Estimates, from a fitted model

# ML-estimated average volume per atom [Å³]
Y3Cu3Si2NbO14 12.13
ErSbCH5O7 10.74
YFe2ClO4 13.72
Rb5Hg2I4Br5 40.8
HoZnPb 23.5
P-1 KBa4SO3F9 16.90
Rb3SFO3 20.2
GeH4Se2O10 11.12
K2Mg3H2Se3O12F4 13.07
sodium hexafluorohafnate 13.29
TaPtCu 14.78
SiOF4 13.94
Ca2AgN 21.1
Zn2Nb11S8 17.11
CdV1.9Ta0.1O4 11.68
P-1 Sr7As6H4O24 13.69
Y0.6Tm0.4O1.4H0.2 13.18
lithium orthosilicate 9.21
Ba3ErO6Rh 15.92
LuIn2 24.1
Tl5VO5 20.5
In2P2H16C4S7N2 13.96
CaSn(SeO4)2 14.12
CsNb2VO8 15.98
SrH6C6N2Cl2O 12.60
Ba3NaSb2Se9 30.0
CoSnH16C4Se3N4 11.34
PbH6C2SNO5 10.32
nickel dihydride 5.85
Cs2Ti0.75Sn0.25Br6 34.9
CaAlPO 17.36
ClO6SiTb3 14.17